Sr2AlGeP [P21/m], Na replacing Sr | ML-DFT-HSE06 (remark: further charges may be stable) | transition level above valence band (0/-1) 0.00 eV
Mg3Fe4V6O24 [P1] | ML-r²SCAN+U, with HSE06's ε∞ | static permittivity 12.3